Surrogate-model predictions

crystal & functional & remark & work of separation [J m-2] \\
\hline
tetragonal CuAu (110) covered by tetragonal Nb3B2 (111) & estimated r2SCAN+rVV10 & - & 3.66 \\
Zn(0001) on TiO2(110) (brookite structure) & estimated r2SCAN+rVV10 & this method failed a lab check: a work of adhesion's change between two substrates & 0.54 \\
trigonal La2O3 (0001) covered by orthorhombic RbO (011) & estimated r2SCAN+rVV10 & - & 0.26 \\
RuAl (110)/rutile-structured MgF2 (110) & estimated r2SCAN+rVV10 & this method failed a lab check: a work of adhesion's change between two substrates & 0.62 \\
cubic KMgF3 (100) covered by cubic MgAl2O4 (100) & estimated r2SCAN+rVV10 & - & 1.25 \\
cubic Ge (111) covered by orthorhombic CaNb2O4 (010) & estimated r2SCAN+rVV10 & - & 1.32 \\
rhombohedral AgScO2 (01-12) covered by tetragonal Hf2Si (101) & estimated r2SCAN+rVV10 & this method failed a lab check: work of separation & 2.31 \\
P42/mnm TaO2(100) on P-3m1 CaMg2Bi2(0001) & estimated r2SCAN+rVV10 & this method failed a lab check: work of separation & 0.99 \\
rhombohedral RbLaO2 (10-14) covered by cubic HoRh (100) & estimated r2SCAN+rVV10 & this method failed a lab check: work of separation & 1.19 \\
Fd-3m MgCu2(110) on P-1 Mg2V2O7(010) & estimated r2SCAN+rVV10 & this method failed a lab check: work of separation & 1.16 \\
Amm2 La4O4Se3(100) on C2/m BiSe2(10-1) & estimated r2SCAN+rVV10 & - & 0.77 \\
hexagonal TiB2 (10-12) covered by orthorhombic Ag3Sn (001) & estimated r2SCAN+rVV10 & - & 2.36 \\
Im-3m Mo(100) on P63/mmc MnTe(0001) & estimated r2SCAN+rVV10 & this method failed a lab check: work of separation & 2.08 \\
F-43m ZnTe(111)B on P63/mmc SrIn2P2(0001) & estimated r2SCAN+rVV10 & - & 1.01 \\
R-3m KTbS2(10-11) on R-3m Bi2Se3(0001) & estimated r2SCAN+rVV10 & - & 0.21 \\
Pnma Sr2Si(100) on Pbam Pb3O4(100) & estimated r2SCAN+rVV10 & - & 1.73 \\